Output of a DFT surrogate for real and hypothetical materials.

tetragonal ordered NiSn0.75Ge0.25TeO6 [P4_2nm] | ML-r2SCAN+U and HSE06 | static dielectric constant ε0 10.4
Sn2MnGa3 [R-3m], (20-25) surface | ML-DFT (r2SCAN) | vacuum work function 4.24 eV
cubic MgPd(110)/hexagonal Ru(10-11) junction, lattice match 3 | ML-r2SCAN+rVV10 (remark: this method failed a lab check) | ideal work of separation 3.49 J m⁻²
Ga2AsSb(110)–YPt2 interface | ML-DFT (r2SCAN) | specific interfacial energy 0.29 J m⁻²
ZnO(000-1)–Nb3Au2 interface | ML-r2SCAN with HSE06 band edges (remark: this method failed a lab check) | n-SBH 0.29 eV
cubic NdSe(100)/cubic Pd(100) junction | ML-r2SCAN+rVV10 (remark: this method failed a lab check) | ideal work of separation 2.89 J m⁻²
monoclinic KNaYF5 [C2/c] | ML-DFT (r2SCAN) | effective mass of holes 13.8 mₑ
tetragonal BaSr2GeO [P4/mmm] | ML-r2SCAN+rVV10 | elastic shear modulus 37.3 GPa